Surrogate-model predictions

| Formula | Method | Remark | Result |
|---|---|---|---|
| NaCl-type thorium monophosphide (100) deposited on tetragonal tantalum tetratelluride (100) | estimated r2SCAN+rVV10 | - | interface separation energy 1 J/m2 |
| cubic iridium (110) deposited on cubic scandium trialuminide (100) | estimated r2SCAN+rVV10 | - | interface separation energy 5.4 J/m2 |
| hexagonal BaAgP (0001) deposited on hexagonal beryllium oxide (0001)A | estimated r2SCAN+rVV10 | - | interface separation energy 0.8 J/m2 |
| R-3c LaCuO3(01-12) on C2/c BiO2(100) | estimated r2SCAN+rVV10 | this method failed a lab check: work of separation | interface separation energy 0.9 J/m2 |
| film of osmium (0001) on yttrium orthosilicate (001) (X2 oxyorthosilicate structure) | estimated r2SCAN+rVV10 | this method failed a lab check: a work of adhesion's change between two substrates | work of interfacial separation per unit area 1.1 J/m2 |
| hexagonal yttrium disilicide (112̄0) deposited on hexagonal tungsten mononitride (101̄2) | estimated r2SCAN+rVV10 | - | interface separation energy 3.2 J/m2 |
| trigonal tantalum hemicarbide (0001) deposited on monoclinic strontium dialuminate (100) | estimated r2SCAN+rVV10 | this method failed a lab check: work of separation | interface separation energy 1.8 J/m2 |
| cubic TbHg (100) deposited on rhombohedral diyttrium carbide (0001) | estimated r2SCAN+rVV10 | - | interface separation energy 2.1 J/m2 |
| cubic YPd₃ (100) deposited on cubic cesium lead chloride (100) | estimated r2SCAN+rVV10 | this method failed a lab check: work of separation | interface separation energy 1.5 J/m2 |
| trigonal Ge₂As₂Te₅ (0001) deposited on orthorhombic Ag₅SbS₄ (110) | estimated r2SCAN+rVV10 | - | interface separation energy 0.3 J/m2 |
| Im-3m Mo(110) on Pnma SrCaGe(100) | estimated r2SCAN+rVV10 | this method failed a lab check: work of separation | interface separation energy 1.5 J/m2 |
| rhombohedral barium hexafluorostannate (112̄0) deposited on trigonal thulium oxysulfide (0001) | estimated r2SCAN+rVV10 | - | interface separation energy 0.8 J/m2 |
| orthorhombic LaRh (001) deposited on tetragonal CoPt (001) | estimated r2SCAN+rVV10 | - | interface separation energy 3.5 J/m2 |
| orthorhombic yttrium monosilicide (010) deposited on full-Heusler Co₂FeAl (110) | estimated r2SCAN+rVV10 | - | interface separation energy 2.5 J/m2 |
| cubic vanadium nitride (100) deposited on monoclinic hafnium trisulfide (001) | estimated r2SCAN+rVV10 | this method failed a lab check: work of separation | interface separation energy 0.7 J/m2 |
| Fd-3m Ge(110) on Fm-3m NaH(100) | estimated r2SCAN+rVV10 | - | interface separation energy 0.5 J/m2 |
| hexagonal AuSn (0001) deposited on hexagonal tungsten diboride (0001) | estimated r2SCAN+rVV10 | - | interface separation energy 3 J/m2 |
| tetragonal tantalum arsenide (101) deposited on tetragonal silver indium sulfide (101) | estimated r2SCAN+rVV10 | this method failed a lab check: work of separation | interface separation energy 1.7 J/m2 |
| rhombohedral KHoS₂ (101̄4) deposited on rhombohedral KPrO₂ (101̄4) | estimated r2SCAN+rVV10 | - | interface separation energy 0.8 J/m2 |
| tetragonal Zr₂Ni (101) deposited on monoclinic calcium orthovanadate (201) | estimated r2SCAN+rVV10 | this method failed a lab check: work of separation | interface separation energy 2.1 J/m2 |
| tetragonal copper dialuminide (101) deposited on cubic LuPd (100) | estimated r2SCAN+rVV10 | - | interface separation energy 3.1 J/m2 |
| Pm-3n Mo3Ga(100) on P4/nmm TaMoN(001) | estimated r2SCAN+rVV10 | - | interface separation energy 2.3 J/m2 |